Approximate values from a learned model for known or invented materials (not simulated directly):

formula & symmetry & method & inverse volume compressibility [GPa] \\
\hline
triclinic SnKF$_{3}$ & P$\bar{1}$ & ML-r2SCAN & 14 \\
PbFe3(I2O7)2 & P21/c & ML-r2SCAN+U & 59 \\
orthorhombic MgInNi$_{5}$P$_{2}$Pd$_{5}$ & Cmm2 & ML-r2SCAN & 168 \\
orthorhombic NiZrGe$_{3}$ & Cmmm & ML-r2SCAN & 129 \\